Machine-learning estimates for materials that may not exist:

| crystal | theory | remark | result |
|---|---|---|---|
| AlAs0.9375P0.0625/Al0.75Ga0.25As0.5625P0.4375 heterojunction, coherently strained to (001)-oriented GaAs | ML-HSE06 + spin-orbit coupling | this method failed a lab check | VBO (AlAs0.9375P0.0625 relative to Al0.75Ga0.25As0.5625P0.4375) 0.0 eV |
| In0.5Al0.125Ga0.375As0.6875P0.3125/AlAs0.5625Sb0.4375 heterojunction, coherently strained to (001)-oriented Zn0.625Cd0.375Se | ML-HSE06 + spin-orbit coupling | this method failed a lab check | VBO (In0.5Al0.125Ga0.375As0.6875P0.3125 relative to AlAs0.5625Sb0.4375) -0.2 eV |
| CdTe/MgSe0.4375Te0.5625 heterojunction, coherently strained to (001)-oriented Zn0.5625Cd0.4375Te | ML-HSE06 + spin-orbit coupling | this method failed a lab check | VBO (CdTe relative to MgSe0.4375Te0.5625) 1.0 eV |
| ZnSe/In0.625Al0.375As heterojunction, coherently strained to (001)-oriented Al0.5Ga0.5P | ML-HSE06 + spin-orbit coupling | this method failed a lab check | VBO (ZnSe relative to In0.625Al0.375As) -1.0 eV |
| In0.25Ga0.75As0.3125Sb0.6875/In0.875Ga0.125As on ZnS0.25Te0.75(110) | ML-HSE06 + spin-orbit coupling | this method failed a lab check | VBO (In0.25Ga0.75As0.3125Sb0.6875 relative to In0.875Ga0.125As) 0.5 eV |
| In0.25Ga0.75As0.625Sb0.375/In0.125Al0.875As0.5Sb0.5 heterojunction, coherently strained to (001)-oriented InP | ML-HSE06 + spin-orbit coupling | this method failed a lab check | VBO (In0.25Ga0.75As0.625Sb0.375 relative to In0.125Al0.875As0.5Sb0.5) 0.3 eV |
| Sn/Si0.5Ge0.5 heterojunction, coherently strained to (001)-oriented Si | ML-HSE06 + spin-orbit coupling | this method failed a lab check | VBO (Sn relative to Si0.5Ge0.5) 0.6 eV |
| GaAs/Cd0.3125Mg0.6875S0.0625Se0.9375 heterojunction, coherently strained to (110)-oriented GaAs | ML-HSE06 + spin-orbit coupling | this method failed a lab check | VBO (GaAs relative to Cd0.3125Mg0.6875S0.0625Se0.9375) 1.3 eV |